Machine-learning estimates, not calculations

We ran ML-r2SCAN+rVV10 on Pm-3m LaCd(110) on Fm-3m Ir2P(110) and found that its separation work is 3.73 J m⁻².